Learned estimates of DFT results for possibly hypothetical materials

ML-r2SCAN gives the (010) surface of Ag2Hg3Sb2O8 [Pbam] an ionization energy of 5.8 eV. ML-r2SCAN predicts that the (010) surface of Cd2 Cu1 Ga1 S4 [Cm, #8] has an ionization energy of 5.2 eV.